crystal, space group, theory, result
Nb₄FeGe₃, I4/mcm, ML-r2SCAN meta-GGA, direction-averaged coefficient of linear thermal expansion (CLTE) at room temperature 8 ppm/K
Ir₂Sb, Fm3̄m, ML-r2SCAN meta-GGA, direction-averaged coefficient of linear thermal expansion (CLTE) at room temperature 8 ppm/K
ZnInAsSe, R3m, "ML-r2SCAN, quasi-harmonic to first order", average linear CTE at room temperature (r2SCAN) 7 ppm/K
Na₁₀Mg₃Be₂Si₅S₂₀, Cm, ML-r2SCAN meta-GGA, direction-averaged coefficient of linear thermal expansion (CLTE) at room temperature 20 ppm/K
Ta2AlB, P63/mmc, ML-r2SCAN meta-GGA, direction-averaged coefficient of linear thermal expansion (CLTE) at room temperature 6 ppm/K
InCo₃Te₂S₆, Pmmn, "ML-r2SCAN, quasi-harmonic to first order", average linear CTE at room temperature (r2SCAN) 10 ppm/K
YHf₃N₄, Cmmm, "ML-r2SCAN, quasi-harmonic to first order", average linear CTE at room temperature (r2SCAN) 7 ppm/K
Ba₃GeN, Pm3̄m, ML-r2SCAN meta-GGA, direction-averaged coefficient of linear thermal expansion (CLTE) at room temperature 16 ppm/K
Hf₄GaN₃, Pm3̄m, "ML-r2SCAN, quasi-harmonic to first order", average linear CTE at room temperature (r2SCAN) 7 ppm/K
Ta₄CoNi, I422, "ML-r2SCAN, quasi-harmonic to first order", average linear CTE at room temperature (r2SCAN) 7 ppm/K
Na₁₂Mg₃Al₁₅In₅Cu, Pmmm, "ML-r2SCAN, quasi-harmonic to first order", average linear CTE at room temperature (r2SCAN) 23 ppm/K
LaCu2GaGe, P4/nmm, "ML-r2SCAN, quasi-harmonic to first order", average linear CTE at room temperature (r2SCAN) 14 ppm/K